These calculated values have been blurred a little, so none is exact.

Next is a C dopant on an O site in ZrHfO$_{4}$ (Pc, monoclinic, ordered alloy phase), where approximate PBE0 puts the metastable E(+2/+1) - E$_{VBM}$ at 3.47 eV.
The approximate r2SCAN result for the vacancy formation energy of vacancy-mediated Pt diffusion on the Au sublattice in Au is 0.74 eV.
What does approximate r2SCAN+rVV10 with HSE06 band edges give for the barrier height for electrons going from ZnCr$_{2}$O$_{4}$ to Pb$_{2}$ZrTiO$_{6}$ of I4mm Pb2ZrTiO6(110) [perovskite (100)] on Fd-3m ZnCr2O4(100)? -0.3 eV.
Property: lowest energy found at a separation of 2.52 Å relative to the nearest-neighbor pair (charge state +2); system: a complex of a substitutional N dopant and a substitutional P dopant in cubic diamond (C); approximate r2SCAN value: about 0.27 eV.
Method: approximate r2SCAN; property: lowest energy found at a separation of 4.71 Å relative to the nearest-neighbor pair (charge state -1); structure: a complex of a substitutional In dopant and a substitutional Sn dopant in Ge; value: -0.35 eV.
Using approximate HSE06 + SOC, we find that the barrier height for holes going from In$_{0.625}$Al$_{0.375}$As$_{0.75}$P$_{0.25}$ to In$_{0.4375}$Al$_{0.3125}$Ga$_{0.25}$As for the junction between In$_{0.625}$Al$_{0.375}$As$_{0.75}$P$_{0.25}$ and In$_{0.4375}$Al$_{0.3125}$Ga$_{0.25}$As on InP(001) is about -0.10 eV.
Property: binding energy E$_{b}$ for (Mg$_{Zn}$-W$_{In}$) (q = +2) from Mg$_{Zn}$ (q = 0) + W$_{In}$ (q = +2) (energy cost of separating the pair); system: a complex of a Mg dopant on a Zn site and a W dopant on an In site in ZnGaInO$_{4}$ (P2/m, monoclinic, ordered alloy phase); approximate PBE0 value: -0.02 eV.
Our approximate r2SCAN estimate of the lowest energy found at a separation of 3.61 Å relative to the nearest-neighbor pair (charge state 0) for a complex of a B dopant on a Si site and a P dopant on a C site in 4H-SiC (P6$_{3}$mc, hexagonal) (remark: B_Si–P_C(0) can rearrange into a lower defect) is 1.27 eV.
With the approximate HSE06 functional, the migration energy barrier along the [0 0 1] direction for vacancy-mediated C diffusion on the N sublattice in Si$_{2}$N$_{2}$O (Cmc2$_{1}$, orthorhombic, orthorhombic, neutral) works out to about 5.34 eV.
The approximate r2SCAN prediction for the lowest energy found at a separation of 4.67 Å relative to the nearest-neighbor pair (charge state +2) of F on O's site next to Ta on Sn's site in rutile SnO2 (P42/mnm) is about -0.2 eV.
The approximate HSE06 result for the ΔE$_{m}$ for 3D migration of Ti migration by the interstitial mechanism in ZnS (F-43m, zinc-blende, charge +2, unpaired electrons: 2) is about 1.04 eV.
Our approximate r2SCAN estimate of the E$_{seg}$ (from bulk Si) for aluminum substituted for germanium or silicon at the interface of Ge grown on Si(110) (0.8·10¹⁴ at./cm²) is -0.54 eV.
Q: What is the approximate r2SCAN ΔE$_{m}$ for 3D migration for Cl$_{i}$ migration in ZnTe (-1 charge state)? A: 1.25 eV.
In the case of a complex of a P dopant on a Si site and a P dopant on a Si site in beta-Si$_{3}$N$_{4}$ (P6$_{3}$/m, hexagonal), the E(+2/0) - E$_{VBM}$ from approximate PBE0 is about 3.33 eV.
Modelling Si on Hf's site next to interstitial Cu in monoclinic HfO2 (P21/c) with approximate HSE06, one finds that the binding energy E$_{b}$ for neutral defects (energy cost of separating the pair) is 2.42 eV.
